Rough figures, taken from calculations and perturbed at random.

The approximate hybrid DFT (HSE06) prediction for the ε(-/3-) − Ev of an yttrium substitutional on hafnium neighboring a calcium substitutional on hafnium in m-HfO2 (remark: the host may rearrange around Ca_Hf–Y_Hf(-1)) is 1.19 eV.
As for a silicon substitutional on boron neighboring a carbon substitutional on nitrogen in zinc blende BN, the ε(+/0) − Ev with approximate DFT (r2SCAN) comes out at 0.05 eV.
This section concerns a hydrogen interstitial neighboring a vacant aluminum site in rhombohedral perovskite LaAlO3 (remark: the host may rearrange around v_Al–H_i(+2); the host may rearrange around v_Al–H_i(+1)), whose ε(2+/+) − Ev in approximate hybrid DFT (HSE06) is 0.2 eV.
Note on a carbon substitutional on lanthanum in A-type La2O3 (remark: a lower state of C_La(+2) may be missing; C_La can rearrange into a lower defect): ε(2+/+) − Ev with approximate DFT (r2SCAN) is -0.08 eV.
For the ε(0/-) − Ev for a calcium substitutional on gallium in wurtzite GaN, the approximate hybrid DFT (HSE06) value is about 0.65 eV.
Next is Mg on Al's site next to Zr on Al's site in wurtzite AlN (P63mc), where approximate PBE0 puts the ε(+/0) − Ev at about 0.58 eV.
Going by approximate DFT (r2SCAN), the ε(2-/4-) − Ev for a vacant yttrium site neighboring a silicon substitutional on yttrium in cubic Y2O3 (remark: the host may rearrange around Si_Y–v_Y(-4); Si_Y–v_Y(-4) may not be converged) should be about 4.9 eV.
Approximate hybrid DFT (HSE06) | a zirconium substitutional on hafnium neighboring a tantalum substitutional on hafnium in polar orthorhombic HfO2 (Pca21) | ε(-/3-) − Ev | 4.3 eV
The table lists the approximate hybrid DFT (HSE06) ε(0/-) − Ev for a vacant oxygen site neighboring a carbon substitutional on silicon in quartz (SiO2) (P3221) (remark: C_Si–v_O(0) may not be converged; C_Si–v_O(0) has rearranged away from the named sites) as about 6.34 eV.
Modelling a zirconium substitutional on silicon neighboring a sulfur substitutional on oxygen in alpha-quartz SiO2 (remark: S_O–Zr_Si(+3) may not be converged; the host may rearrange around S_O–Zr_Si(+2)) with approximate PBE0, one finds that the ε(3+/2+) − Ev is 1.05 eV.
Result for Ga on Al's site next to interstitial Cu in α-Al2O3 (R-3c), approximate hybrid DFT (HSE06) level, ε(2+/+) − Ev: 2.3 eV.
At the approximate DFT (r2SCAN) level, the ε(+/-) − Ev for a hydrogen interstitial in alpha-CaF2 is about 4.7 eV.
In the approximate PBE0 description of Li on Al's site in α-Al2O3 (R-3c) (remark: the host may rearrange around Li_Al(+1)), the ε(+/0) − Ev is 1.4 eV.
Approximate DFT (r2SCAN) predicts the ε(-/2-) − Ev for a vacant boron site neighboring a silicon substitutional on boron in BN (F-43m) to be about 2.29 eV.
Based on approximate DFT (r2SCAN), the ε(0/3-) − Ev for C on Al's site next to F on O's site in α-Al2O3 (R-3c) (remark: C_Al–F_O(-3) has rearranged away from the named sites; C_Al–F_O can rearrange into a lower defect) is estimated at about 4.6 eV.
